Estimated by a model fitted to DFT

crystal & functional & remark & work of separation [J/m²] \\
\hline
C40 niobium digermanide (10-10)/orthorhombic barium metaplumbate (121) & estimated r²SCAN+rVV10 & this method failed a lab check: work of separation & 3.26 \\
corundum-structured alumina(11−20)–titanium(0001) interface & estimated r²SCAN+rVV10 & this method failed a lab check: a work of adhesion's change between two substrates & 2.73 \\